We used a machine-learned model to estimate what the named method would give for every value below; these are not calculations or measurements. Some random noise has been added.

As for NiAl (110) in contact with Ta-terminated Ta2B (001) (CuAl2 structure) across an interface containing chlorine at 13.5 atoms per nm² (remark: this method has passed no lab check, and failed one on pairs that react), the relaxed film-substrate work of separation with ML-r2SCAN+rVV10 comes out at 1.4 J m⁻².
We report the ML-r²SCAN separation energy per unit area (after relaxation, impurity kept on the side that minimizes the energy) for Nb (110) bonded to Nb2O5 (111) (B-type pentoxide structure) with 13.9 atoms of oxygen per square nanometre in between (remark: not checked against measurements) as 1.06 J m⁻².
Based on ML-r2SCAN+rVV10, the relaxed adhesion energy (work per area to split the interface, minimized over which surface keeps the impurity) for the Ni (001)-on-Ta-terminated TaN (0001) (ε-TaN structure) interface carrying carbon impurities at 5.4e14 cm⁻² (remark: this method has passed no lab check, and failed one on pairs that react) is estimated at about 5.1 J m⁻².
The ML-r²SCAN data give the relaxed separation energy per unit area for an interface holding 4.1e14 silicon atoms per square centimetre between K (110) and WSi2 (001) (molybdenum disilicide structure) (remark: not checked against measurements) as about 0.9 J m⁻².
For the work of separation after relaxation for the interface between Ni (111) and RuO2 (110) (rutile structure) containing 10.2 carbon atoms per square nanometre (remark: not checked against measurements), the ML-r²SCAN value is about 1.8 J m⁻².
Going by ML-r²SCAN, the separation energy per unit area (after relaxation, impurity kept on the side that minimizes the energy) for Sb (0001) deposited over nitrogen at an areal density of 4.0 nm^-2 on NiSi (011) (MnP structure) (remark: not checked against measurements) should be 0.80 J m⁻².
If you need the relaxed work of separation (impurity left on the energetically preferred surface) for ZrO2 (101) (tetragonal zirconia structure) coated with Co (0001), with boron at a coverage of 0.44 ML at the boundary (remark: not checked against measurements), ML-r²SCAN gives 2.14 J m⁻².
Q: What is the ML-r2SCAN+rVV10 relaxed separation work (lower of the values for leaving the impurity on the film or on the substrate) for a film of Ba (110) on MgO (001) (rock salt structure) with fluorine at 1.67 monolayer coverage at the interface (remark: this method failed a lab check: a work of adhesion's change between two substrates)? A: 0.51 J m⁻².
The entry for Ti (0001) in contact with NbO (110) (niobium monoxide structure) across an interface containing 8.0 sulfur atoms per square nanometre (remark: not checked against measurements) records the ML-r²SCAN relaxed separation energy per unit area as 2.2 J m⁻².
